MgNb2Se4 (Imm2, #44) / ML-r2SCAN (remark: without LO-TO splitting) / top zone-centre optical mode 334 cm-1
TbCo9Si4 (I4/mcm, #140), (112) facet / ML-RPBE / energy of hydrogen adsorption with the revised Perdew–Burke–Ernzerhof (RPBE) functional -0.69 eV